Task: estimate the ML-r2SCAN meta-GGA result for the (012) surface of Ga8Si7Ir (Pnma).
Answer: γ_surf 1.01 J m-2

Task: estimate the ML-r2SCAN meta-GGA result for the (010) surface of HfTi4N3 (Pmmm).
Answer: γ_surf 2.16 J m-2